## As$_{31}$Ge$_{18}$Sb$_{13}$Te$_{31}$Se$_{7}$ glass
ML-r2SCAN+D3 results
remark: a learned potential made the glass
estimated electronic gap not counting tail states: 1.09 eV

## Ga$_{6}$Ge$_{7}$S$_{87}$ glass
ML-r2SCAN+D3 results
remark: a learned potential made the glass
estimated electronic gap not counting tail states: 2.12 eV

## Ge$_{36}$Ga$_{8}$Se$_{56}$ glass
ML-HSE06 results
remark: a learned potential made the glass
estimated electronic gap not counting tail states: 2.08 eV

## amorphous Si9Se49Te42
ML-HSE06 results
remark: a learned potential made the glass
estimated electronic gap not counting tail states: 1.60 eV

## Si$_{10}$As$_{4}$Se$_{41}$Te$_{45}$ glass
ML-HSE06 results
remark: a learned potential made the glass
estimated electronic gap not counting tail states: 1.62 eV

## 63.1SiO$_{2}$–29.9MgO–7La$_{2}$O$_{3}$ glass (mol%)
ML-r2SCAN results
remark: a learned potential made the glass
estimated energy gap including band tails: 4.38 eV

## Ga$_{0.81}$Sc$_{0.19}$O$_{1.11}$N$_{0.26}$ glass
ML-r2SCAN results
remark: a learned potential made the glass
estimated energy gap including band tails: 2.72 eV

## amorphous Si68Y19Al13 oxide
ML-r2SCAN results
remark: a learned potential made the glass
estimated energy gap including band tails: 4.75 eV

## 52.3Al$_{2}$O$_{3}$–19.3Y$_{2}$O$_{3}$–11.9La$_{2}$O$_{3}$–16.5SiO$_{2}$ glass (mol%)
ML-HSE06 results
remark: a learned potential made the glass
estimated energy gap including band tails: 5.38 eV

## 69.8SiO$_{2}$–16.3Y$_{2}$O$_{3}$–14TiO$_{2}$ glass (mol%)
ML-HSE06 results
remark: a learned potential made the glass
estimated energy gap including band tails: 4.75 eV

## Ge$_{28}$S$_{72}$ glass
ML-HSE06 results
remark: a learned potential made the glass
estimated electronic gap not counting tail states: 3.15 eV

## amorphous Ge11Sb14Te75
ML-r2SCAN+D3 results
remark: a learned potential made the glass
estimated electronic gap not counting tail states: 0.90 eV